These calculated values have been blurred a little, so none is exact

approximate HSE06 gives the Mn_Ga-Be_i pair in wurtzite GaN a E_B (neutral) of 2.57 eV.

approximate HSE06 gives substitutional arsenic on the silicon sublattice next to interstitial oxygen in zinc-blende SiGe (space group F-43m) (an ordered alloy) (remark: As_Si–O_i(+1) can rearrange into a lower defect) a binding energy (positive if they attract) (Fermi level at the valence band's top) of 0.27 eV.

approximate HSE06 gives an Al atom occupying an In site paired with Ga on the In site in bixbyite In2O3 (space group Ia-3) a binding energy with the Fermi level at the conduction band's bottom of 0.18 eV.

approximate HSE06 predicts that In on Si's site next to Sn on Si's site in diamond cubic Si (space group Fd-3m) has a binding energy (positive if they attract) (In_Si(-1) + Sn_Si(0) → In_Si–Sn_Si(-1)) of -0.32 eV.

approximate HSE06 predicts that Ga on Ge's site next to P on Ge's site in germanium has a binding energy (positive if they attract) (Fermi level at the conduction band's bottom) of 0.46 eV.

approximate HSE06 gives a nearest-neighbor pair of Zr at a Hf site and C on the O site in polar orthorhombic HfO2 a binding energy evaluated at the conduction band's bottom of -0.34 eV.

approximate HSE06 gives the first-neighbour pair formed by a single H interstitial and interstitial H in beta-Si3N4 (space group P63/m) a binding energy (attraction positive) for H_i(-1) + H_i(+1) → H_i–H_i(0) of 3.21 eV.

approximate HSE06 predicts that a complex of a P atom occupying a Se site and a H interstitial in 2H-WSe2 (space group P63/mmc) has a neutral binding energy of 2.28 eV.